Approximate values: calculated results with some random noise added.

Evaluating the migration barrier along [0 1 0] for Si migration by the interstitial mechanism in Al2O3 (C2/m, θ-phase, charge +4) (remark: In r2SCAN a form with the displaced host atom further from the guest, or the host further rearranged, lies up to 0.2 eV below the lowest compact form) with approximate HSE gives 1.25 eV.
With approximate r2SCAN+rVV10, the unrelaxed W_sep for the ML PtTe2/RhTe2 interface is 0.9 J/m^2.
Here the metastable (+1/0) thermodynamic transition level below the conduction band edge for S on O's site next to a vacancy of O in α-quartz SiO2 (P3221) is given by approximate HSE as about 5.97 eV.
Within approximate r2SCAN+rVV10 with HSE06 band edges, the p-type barrier height for the ML SnS2/PdBi2 interface (remark: this method failed a lab check: a barrier's change between two contacts, against spectra) comes to about 1.81 eV.
If you need the (+2/+1) thermodynamic transition level above the valence band edge for the (La_Al + O_i) complex in alpha-alumina (R-3c), approximate HSE gives about 0.69 eV.
This section concerns the In0.0625Al0.0625Ga0.875Sb–AlxGa1−xSb (x = 0.1875) heterointerface grown on GaSb(001), whose band offset VBM(In0.0625Al0.0625Ga0.875Sb) − VBM(Al0.1875Ga0.8125Sb) in approximate HSE06 + SOC is about 0.19 eV.
As for interstitial H next to interstitial H in cubic Sc2O3 (Ia-3), the pair binding energy (Fermi level at the host's own trapped hole's level, isolated defects minus complex) with approximate HSE comes out at -0.36 eV.
Here the pair binding energy (neutral defects, isolated defects minus complex) for the (Cl_Te + N_Te) complex in zincblende zinc telluride is given by approximate HSE as 2.6 eV.
Property: band offset CBM(MoSi2N4) − CBM(MoSTe); system: a vertical MoSi2N4/MoSTe heterostructure of monolayers; approximate r2SCAN+rVV10 with HSE06 band edges value: -0.30 eV.
Approximate r2SCAN (Ansatz, on VASP's structure, spin orbit: False) segregation energy with respect to a bulk site for Sb substituting for Si in plane 4 (site 1, 4 Si neighbors) at the a-Mo0.33Si0.67/Si interface, sample 2: -0.4 eV.
The approximate r2SCAN+rVV10 with HSE06 band edges band offset CBM(MoSTe) − CBM(MoTe2) for a vertical MoSTe/MoTe2 heterostructure of monolayers is about 0.7 eV.
In the approximate HSE description of the (P_Si + H_i) complex in alpha-quartz silica (remark: the host may rearrange around P_Si–H_i(-2)), the metastable (−1/−2) thermodynamic transition level below the conduction band edge is 0.7 eV.
The approximate r2SCAN+rVV10 with HSE06 band edges data give the band offset CBM(SbI3) − CBM(GeBi2Te4) for a vertical SbI3/GeBi2Te4 heterostructure of monolayers as 0.56 eV.
The transfer energy from bulk Si to bulk Ge obtained with approximate r²SCAN for substitutional In on Ge or Si sites at the Ge/Si(110) interface (2D concentration of 1.59×10¹⁴ atoms per cm²) is -0.39 eV.
Question: For the (C_Si + Sn_Si) complex in quartz (silica) (P3221), what is the (+1/0) thermodynamic transition level above the valence band edge in approximate PBE0? Answer: about 1.65 eV.
Applied to a vertical HfSe3/PbI2 heterostructure of monolayers, approximate r2SCAN+rVV10 with HSE06 band edges gives the band offset CBM(HfSe3) − CBM(PbI2) as -0.4 eV.
Going by approximate r²SCAN, the energy barrier for three-dimensional migration for diffusion of the Zr_Sn-V_Sn complex in tin dioxide (SnO2) (P42/mnm, rutile, q=-4) should be about 3.21 eV.
Going by approximate HSE, the (+2/0) thermodynamic transition level below the conduction band edge for the (Zr_Al + H_i) complex in wurtzite aluminum nitride should be about 2.91 eV.
